Predictions of a model fitted to DFT (not calculations)

* gold(001)–yttrium oxyfluoride (0001) interface: ML-r²SCAN+rVV10 with HSE06 band edges n-type barrier height 3.90 eV
* Zn(0001) on Sr2TiO4(001) (K2NiF4 structure): ML-r²SCAN+rVV10 with HSE06 band edges n-type barrier height 0.60 eV
* Pd(001) on TeO2(100) (paratellurite structure): ML-r²SCAN+rVV10 with HSE06 band edges n-type barrier height 2.12 eV
* Tl(0001) on ThO2(110) (fluorite structure): ML-r²SCAN+rVV10 with HSE06 band edges n-type barrier height 2.95 eV
* antimony(0001)–lithium phosphate (110) interface: ML-r²SCAN+rVV10 with HSE06 band edges n-type barrier height 5.33 eV
* platinum(111)–lithium phosphate (010) interface: ML-r²SCAN+rVV10 with HSE06 band edges n-type barrier height 5.10 eV
* RuAl(110) on Y2Si2O7(110) (thortveitite structure): ML-r²SCAN+rVV10 with HSE06 band edges n-type barrier height 2.42 eV
* rhodium(111)–polar orthorhombic hafnia-structured zirconia(100) interface: ML-r²SCAN+rVV10 with HSE06 band edges n-type barrier height 1.97 eV
* silver(001)–yttrium oxyfluoride (0001) interface: ML-r²SCAN+rVV10 with HSE06 band edges n-type barrier height 2.90 eV
* osmium(0001)–Al-terminated lithium aluminate (101) interface: ML-r²SCAN+rVV10 with HSE06 band edges n-type barrier height 3.43 eV
* iron(110)–bixbyite-structured indium oxide (110) interface: ML-r²SCAN+rVV10 with HSE06 band edges n-type barrier height -0.45 eV
* Au(111) on YTaO4(−111) (M′-fergusonite structure): ML-r²SCAN+rVV10 with HSE06 band edges n-type barrier height 2.45 eV
* silver(111)–lanthanum oxyorthosilicate (100) interface: ML-r²SCAN+rVV10 with HSE06 band edges n-type barrier height 3.06 eV
* La(111) on Li-ended LiAlO2(101) (γ-LiAlO2 structure): ML-r²SCAN+rVV10 with HSE06 band edges n-type barrier height 1.27 eV
* RuAl(110) on Nb2O5(111) (B-type pentoxide structure): ML-r²SCAN+rVV10 with HSE06 band edges n-type barrier height 0.55 eV
* Ru(0001) on NaTaO3(010) (orthorhombic perovskite structure): ML-r²SCAN+rVV10 with HSE06 band edges n-type barrier height 0.47 eV